ML estimates for materials that may not exist (not first-principles results):

## K2WO4 (C2/m), F on O's site
ML-HSE06 results
remark: further charges may be stable
acceptor level (0/-1) above Ev: 5.34 eV

## Ni6Li2Sb3Te2O6 (I4/mmm)
ML-r2SCAN results
ρ(300 K): 37.5 uOhm cm

## ML MoTe2 contacted by Sc(10-10)
ML-r²SCAN+rVV10 results
Wad (unrelaxed): 1.84 J/m2

## In0.875Ga0.125As/Zn0.9375Mg0.0625Se heterostructure on Ge(110)
ML-HSE06 + spin-orbit coupling results
remark: this method failed a lab check
valence band step from Zn0.9375Mg0.0625Se to In0.875Ga0.125As: 1.35 eV

## amorphous Hf63Si37 oxynitride with 77% N
ML-r2SCAN results
remark: a learned potential made the glass
static relative permittivity: 18.9

## strontium (Sr) (P63/mmc), dilute-limit Rh incorporation
ML-r2SCAN results
enthalpy of dissolution of the solute from its elemental form: 0.12 eV

## TaGe8 (I4/mmm), (411) facet
ML-r2SCAN results
surface energy: 0.72 J/m2

## Pm-3n W(111) on R-3m BaGeF6(11-20)
ML-r²SCAN+rVV10 with HSE06 band edges results
remark: this method failed a lab check
Schottky barrier to the conduction band: 1.55 eV

## amorphous Si51Se49
ML-r²SCAN+D3 results
remark: a learned potential made the glass
energy of formation: -0.29 eV atom⁻¹

## PuAuMn2O4 (P63/mmc)
ML-r2SCAN results
estimated bandgap: 0.22 eV

## ZnSe0.375Te0.625/In0.625Ga0.375As heterostructure on In0.875Al0.125As(001)
ML-HSE06 + spin-orbit coupling results
remark: this method failed a lab check
conduction band step from ZnSe0.375Te0.625 to In0.625Ga0.375As: -1.09 eV

## FeInMgO4 (R3m)
ML-HSE06 results
electronic dielectric constant: 3.94

## WCeC2 (Pnma), (012) facet
ML-r2SCAN results
surface energy: 2.03 J/m2

## AgGe2Br5 (C2/m), (100) facet
ML-r²SCAN+rVV10 results
IP: 6.18 eV

## NiCaP4O12 (C2/c)
ML-r²SCAN+U and HSE06 results
ε(0): 5.50

## MnCsTe2 (I-4m2), (112) facet
ML-r²SCAN+rVV10 results
surface energy: 0.30 J/m2